Rough figures, taken from calculations and perturbed at random.

Note that the approximate r2SCAN with HSE06 band edges Schottky barrier Φ_n for In/In2AsP (110) (remark: this method failed a lab check: a barrier's change between two contacts on one III–V crystal; this method failed a lab check: a barrier's change between two nitrides or other such compounds on Si or Ge) is about 0.2 eV.
Method: approximate r2SCAN+rVV10 with HSE06 band edges; property: Schottky barrier Φ_n; structure: Fd-3m LiGa(111) on P-6m2 GaSe(0001) (remark: this method failed a lab check: a barrier's change between two metals on one substrate); value: about 0.5 eV.
Approximate r2SCAN with HSE06 band edges puts the Schottky barrier Φ_n for HfSi/Si (001), with segregated Sn (remark: this method failed its lab check) at about 0.2 eV.
Within approximate r2SCAN+rVV10 with HSE06 band edges, the Schottky barrier Φ_n for NiS (11-20) (R3m) on a MgGeAs2 (110) (I-42d) substrate (remark: this method failed a lab check: a barrier's change between two metals on one substrate) comes to about 1.04 eV.
The Schottky barrier Φ_n that approximate r2SCAN with HSE06 band edges assigns to In/ZnO (10-10) (remark: this method failed its lab check) is 0.76 eV.
The approximate r2SCAN+rVV10 with HSE06 band edges data give the Schottky barrier Φ_n for Fm-3m Ca(111) on P-3m1 Li2CeN2(0001) (remark: this method failed a lab check: a barrier's change between two metals on one substrate) as about 1.22 eV.
If approximate r2SCAN with HSE06 band edges is used for Hf2Si/CdSe (0001) (remark: this method failed its lab check), the resulting Schottky barrier Φ_n is about -0.83 eV.
Evaluating the Schottky barrier Φ_n for P-6m2 WC(11-20) on Pnma NdBO3(100) (remark: this method failed a lab check: a barrier's change between two metals on one substrate; 4f levels left out) with approximate r2SCAN+rVV10 with HSE06 band edges gives 2.6 eV.
The table lists the approximate r2SCAN with hybrid band edges conduction band lineup (insulator measured from the semiconductor) for a-Al2O3 in contact with InP (remark: a learned potential made the glass; this method failed its lab check) as about 3.05 eV.
Within approximate r2SCAN with HSE06 band edges, the Schottky barrier Φ_n for Fe3Pt/SiGe (001) (remark: this method failed its lab check) comes to about 0.9 eV.
For the conduction band lineup (insulator measured from the semiconductor) of a-Zr0.9Ga0.1O1.95 in contact with 4H-SiC (remark: a learned potential made the glass; this method failed a lab check: barrier for electrons), approximate r2SCAN with hybrid band edges yields about 0.88 eV.
The Schottky barrier Φ_n obtained with approximate r2SCAN+rVV10 with HSE06 band edges for P63/mmc Hf(0001) on R-3c Ga2O3(0001) (remark: this method failed a lab check: a barrier's change between two metals on one substrate) is about 0.06 eV.
The approximate r2SCAN with hybrid band edges functional places the conduction band lineup (insulator measured from the semiconductor) for a-Ga0.7Ti0.3ON0.43 in contact with MoS2 monolayer (remark: a learned potential made the glass; this method failed its lab check) at about 0.9 eV.
For NbB/Ge (110) (remark: this method failed its lab check), the approximate r2SCAN with HSE06 band edges Schottky barrier Φ_n is 0.71 eV.
The approximate r2SCAN with HSE06 band edges value of the Schottky barrier Φ_n for Zr5Pb3/Si (001) (remark: this method failed its lab check) is about 0.27 eV.
The entry for YSi2 (001) (I41/amd) on an As2Te3 (100) (C2/m) substrate (remark: this method failed a lab check: a barrier's change between two metals on one substrate) records the approximate r2SCAN+rVV10 with HSE06 band edges Schottky barrier Φ_n as about 0.4 eV.
Using approximate r2SCAN+rVV10 with HSE06 band edges, we find that the Schottky barrier Φ_n for BiOI monolayer on a Pd (110) electrode (remark: this method failed a lab check: a barrier's change between two contacts, against spectra) is about -0.1 eV.
